Estimated by a model fitted to DFT

We ran surrogate r2SCAN+rVV10 on LaGaO3(110) [Pnma]/AlN(11-20) [P6_3mc] and found that its interfacial work of separation is 2.19 J/m².